Q: What does ML-r2SCAN give for a (001)-oriented surface of Ba₂Zn₃Bi₄ [No. 64]?
A: The E_surf is 0.41 J/m^2.

Q: What does ML-r2SCAN give for a (100)-oriented surface of La₂(HVO₃)₃·H₂O [No. 15] (from the bulk band edges)?
A: The ionization energy is 3.66 eV.

Task: estimate the ML-r2SCAN+rVV10 result for AlTe in bilayer form (remark: this method failed a lab check).
Answer: work of adhesion 0.215 J/m^2

Task: estimate the ML-r2SCAN result for the (010) surface of Zn2CrN3 [Cmc21].
Answer: workfunction 4.56 eV